ML estimates:

According to ML-DFT-r2SCAN, Sn3Ta on amorphous ZrO2 with 2 O/nm² between them (remark: a learned potential made the glass) has an unrelaxed work of separation of 1.6 J/m^2.
According to ML-DFT-r2SCAN, orthorhombic intermetallic Ti3Mo2Rh in Pmm2 has an unscreened plasma frequency of 4.6 eV.
At the ML-DFT-r2SCAN level, the (20-1) surface of monoclinic intermetallic LaMg3Ni8 in C2/m shows a r²SCAN adsorption energy of F of -2.3 eV.
At the ML-r2SCAN+U level, triclinic Sr2NbFe2Sb2OsO14 in P1 shows a direction-averaged coefficient of linear thermal expansion (CLTE) at 300 K of 7 ×10⁻⁶ K⁻¹.